Ge(111) with a ScPt3(100) overlayer by ML-r2SCAN+rVV10 => minimum atom–atom distance between film and substrate 2.42 angstrom
I4/mmm In(101) on P-6m2 InSe(0001) by ML-r2SCAN+rVV10 => minimum atom–atom distance between film and substrate 3.38 angstrom
monoclinic HfZrO4(001) [ferroelectric hafnia (100)] with an In(001) overlayer by ML-r2SCAN+rVV10 => minimum atom–atom distance between film and substrate 2.44 angstrom
Fm-3m Ac(111) on P213 PtAl(111), fit 4 by ML-r2SCAN+rVV10 => minimum atom–atom distance between film and substrate 2.85 angstrom
CaMg2N2(0001) with a K2SiF6(111) overlayer by ML-r2SCAN+rVV10 => minimum atom–atom distance between film and substrate 2.35 angstrom
P42/mnm V8N(100) on Fm-3m LiF(100) by ML-r2SCAN+rVV10 => minimum atom–atom distance between film and substrate 2.17 angstrom
MoSe2(0001) with a CuBSe2(110) overlayer by ML-r2SCAN+rVV10 => minimum atom–atom distance between film and substrate 3.47 angstrom
ZnO(10-10) with an orthorhombic BaTiO3(010) overlayer by ML-r2SCAN+rVV10 => minimum atom–atom distance between film and substrate 1.96 angstrom
Ti(0001) with an YNi2(100) overlayer by ML-r2SCAN+rVV10 => minimum atom–atom distance between film and substrate 2.39 angstrom
AlAs(110) with a TbMg(100) overlayer by ML-r2SCAN+rVV10 => minimum atom–atom distance between film and substrate 2.79 angstrom
HfW2(111) with a CoSi2(111) overlayer by ML-r2SCAN+rVV10 => minimum atom–atom distance between film and substrate 2.48 angstrom
C2/m Ni3Sn4(001) on Pnma LaCrO3(100) by ML-r2SCAN+rVV10 => minimum atom–atom distance between film and substrate 1.93 angstrom
Cu3PSe4(010) with a LaPb3(111) overlayer by ML-r2SCAN+rVV10 => minimum atom–atom distance between film and substrate 2.69 angstrom
C2/m As2Te3(001) on I4/mcm Pt3Ge(101) by ML-r2SCAN+rVV10 => minimum atom–atom distance between film and substrate 2.44 angstrom
As2Se3(010) with a trigonal SiO2(01-11) overlayer by ML-r2SCAN+rVV10 => minimum atom–atom distance between film and substrate 1.91 angstrom
Ba3Nb2O8(0001) with a NaBr(100) overlayer by ML-r2SCAN+rVV10 => minimum atom–atom distance between film and substrate 2.34 angstrom
MgS(100) with a triclinic HfZrO4(001) [baddeleyite (001)] overlayer, coincidence cell 2 by ML-r2SCAN+rVV10 => minimum atom–atom distance between film and substrate 2.00 angstrom
Ca3VN3(100) with a cubic LaAlO3(110) overlayer by ML-r2SCAN+rVV10 => minimum atom–atom distance between film and substrate 2.18 angstrom
NaInS2(10-14) with a Ti2N(110) overlayer by ML-r2SCAN+rVV10 => minimum atom–atom distance between film and substrate 2.38 angstrom
ThTe(110) with a Pd3Sn(100) overlayer by ML-r2SCAN+rVV10 => minimum atom–atom distance between film and substrate 2.66 angstrom
Au(110) with a Bi2Te3(0001) overlayer by ML-r2SCAN+rVV10 => minimum atom–atom distance between film and substrate 2.70 angstrom
PbSe(110) with a Pt(111) overlayer by ML-r2SCAN+rVV10 => minimum atom–atom distance between film and substrate 2.47 angstrom
SrMoO4(001) with a Pt(100) overlayer by ML-r2SCAN+rVV10 => minimum atom–atom distance between film and substrate 2.09 angstrom
cubic CdSe(110) with a Sb2Te3(0001) overlayer by ML-r2SCAN+rVV10 => minimum atom–atom distance between film and substrate 3.39 angstrom